{"compound": "F-43m GaP(100) on Pm-3m CsPbBr3(100)", "method": "ML-r2SCAN+rVV10", "shortest distance across [Å]": 2.52}
{"compound": "AlF3(11-20) [R-3c] on Pd2Ge(11-21) [P-62m]", "method": "ML-r2SCAN+rVV10", "shortest distance across [Å]": 2.22}
{"compound": "TaN(10-10) [P-6m2] on Ba2CaWO6(112) [I4/m]", "method": "ML-r2SCAN+rVV10", "shortest distance across [Å]": 1.94}
{"compound": "I41/amd HfSiO4(100) on Fm-3m Cs2ZrCl6(100)", "method": "ML-r2SCAN+rVV10", "shortest distance across [Å]": 2.80}